# Surrogate-model predictions (not first-principles results)

Q: What does ML-r2SCAN with HSE06 band edges give for substitutional copper on the silicon site (Cu_Si) in CaAlSiO4F (#15) (remark: further charges may be stable)?
A: The E(+1/0) - E_VBM is 1.05 eV.

Q: What does ML-HSE06 give for interstitial arsenic (As_i) in AlGa2As3 (#9) (remark: further charges may be stable)?
A: The E(+1/0) - E_VBM is 0.67 eV.

Q: What does ML-HSE06 give for substitutional cadmium on the silver site (Cd_Ag) in AgFeO2 (#166) (remark: further charges may be stable)?
A: The E(+1/0) - E_VBM is 1.91 eV.

Task: estimate the ML-r2SCAN+rVV10 with HSE06 band edges result for In on Cd's site in CdS (P63mc) (remark: further charges may be stable).
Answer: E(+1/0) - E_VBM 2.16 eV

Task: estimate the ML-HSE06 result for interstitial boron (B_i) in RbB4CN3 (#189) (remark: further charges may be stable).
Answer: E(+1/0) - E_VBM 1.36 eV

Q: What does ML-HSE06 give for a hafnium-on-yttrium antisite defect (Hf_Y) in Y2Hf2S5Se2 (#139) (remark: further charges may be stable)?
A: The E(+1/0) - E_VBM is 1.51 eV.

Q: What does ML-DD-RSH-CAM give for a niobium-on-lithium antisite defect (Nb_Li) in Li3NbS4 (#215) (remark: further charges may be stable)?
A: The E(+1/0) - E_VBM is 2.90 eV.

Q: What does ML-r2SCAN+rVV10 with HSE06 band edges give for substitutional fluorine on the tellurium site (F_Te) in beta-Tl2TeO3 (remark: further charges may be stable)?
A: The E(+1/0) - E_VBM is 1.07 eV.